| Compound | Method | Remark | Total dielectric constant (electronic + ionic) |
|---|---|---|---|
| amorphous AlSrOx (Al:Sr = 56:44) | ML-DFT-r2SCAN | a learned potential made the glass | 10.4 |
| amorphous ScBSrOx (Sc:B:Sr = 78:16:6) | ML-DFT-r2SCAN | a learned potential made the glass | 16.7 |
| amorphous ZrPOx (Zr:P = 93:7) | ML-DFT-r2SCAN | a learned potential made the glass | 22.2 |
| amorphous indium gallium zinc oxide (In0.64Ga0.23Zn0.13O1.435) | ML-DFT-r2SCAN | a learned potential made the glass | 14.9 |
| amorphous TaNbGeBiOx (Ta:Nb:Ge:Bi = 62:15:12:11) | ML-DFT-r2SCAN | a learned potential made the glass | 18.6 |
| amorphous NbZrYOx (Nb:Zr:Y = 55:24:21) | ML-DFT-r2SCAN | a learned potential made the glass | 22.6 |
| amorphous ZnInSiOx (Zn:In:Si = 76:16:8) | ML-DFT-r2SCAN | a learned potential made the glass | 12.4 |
| amorphous AlSiMgOx (Al:Si:Mg = 45:43:12) | ML-DFT-r2SCAN | a learned potential made the glass | 6.32 |
| amorphous HfYTiOx (Hf:Y:Ti = 48:30:22) | ML-DFT-r2SCAN | a learned potential made the glass | 21.0 |
| amorphous Si-W-O-N (cation ratio Si:W = 66:34, N/(N+O) = 0.52) | ML-DFT-r2SCAN | a learned potential made the glass | 9.6 |
| amorphous aluminum bismuth boron oxide (Bi/(Al+Bi+B) = 0.14, B/(Al+Bi+B) = 0.12) | ML-DFT-r2SCAN | a learned potential made the glass | 10.1 |
| amorphous TaSnWOx (Ta:Sn:W = 51:37:12) | ML-DFT-r2SCAN | a learned potential made the glass | 15.5 |
| amorphous Si-Zr-O-N (cation ratio Si:Zr = 60:40, N/(N+O) = 0.25) | ML-DFT-r2SCAN | a learned potential made the glass | 11.3 |
| amorphous Ge–Te–Se (15 at.% Ge, 60 at.% Te and 25 at.% Se) | ML-DFT-r2SCAN | a learned potential made the glass | 22.1 |
| amorphous Ge–Sb–Se (46 at.% Ge, 29 at.% Sb and 25 at.% Se) | ML-DFT-r2SCAN | a learned potential made the glass | 28.2 |
| amorphous Ga90La10 oxide | ML-DFT-r2SCAN | a learned potential made the glass | 12.6 |
| amorphous hafnium silicon oxide (Hf0.92Si0.08O2) | ML-DFT-r2SCAN | a learned potential made the glass | 17.7 |
| amorphous Si58Mg42 oxynitride with 50% N | ML-DFT-r2SCAN | a learned potential made the glass | 8.9 |
| amorphous Si65B18W17 oxynitride with 21% N | ML-DFT-r2SCAN | a learned potential made the glass | 5.62 |
| amorphous AlSiPOx (Al:Si:P = 43:42:15) | ML-DFT-r2SCAN | a learned potential made the glass | 4.96 |
| amorphous TePbSiOx (Te:Pb:Si = 54:37:9) | ML-DFT-r2SCAN | a learned potential made the glass | 19.7 |
| amorphous HfZrTaOx (Hf:Zr:Ta = 77:18:5) | ML-DFT-r2SCAN | a learned potential made the glass | 20.2 |
| amorphous Si-Zr-O-N (cation ratio Si:Zr = 91:9, N/(N+O) = 0.51) | ML-DFT-r2SCAN | a learned potential made the glass | 7.42 |
| amorphous SiBCN (atomic ratio Si:B:C:N = 5:28:52:15, 3.049 g/cc) | ML-DFT-r2SCAN | a learned potential made the glass | 12.1 |
| amorphous SnHfZnOx (Sn:Hf:Zn = 41:37:22) | ML-DFT-r2SCAN | a learned potential made the glass | 16.2 |
| amorphous Al48Ta35B17 oxide | ML-DFT-r2SCAN | a learned potential made the glass | 10.3 |
| amorphous Se41Ga24Ti23Ge12 oxide | ML-DFT-r2SCAN | a learned potential made the glass | 10.9 |
| amorphous HfTaAlSiOx (Hf:Ta:Al:Si = 47:30:12:11) | ML-DFT-r2SCAN | a learned potential made the glass | 15.0 |
| amorphous tin gallium indium oxide (Sn0.45Ga0.42In0.13O1.725) | ML-DFT-r2SCAN | a learned potential made the glass | 13.7 |
| amorphous Ga–As–Se (20 at.% Ga, 43 at.% As and 37 at.% Se) | ML-DFT-r2SCAN | a learned potential made the glass | 14.1 |
| amorphous Si49H19C13Co19 at 2.510 g/cm³ | ML-DFT-r2SCAN | a learned potential made the glass | 16.1 |
| amorphous YBaSrOx (Y:Ba:Sr = 54:35:11) | ML-DFT-r2SCAN | a learned potential made the glass | 16.7 |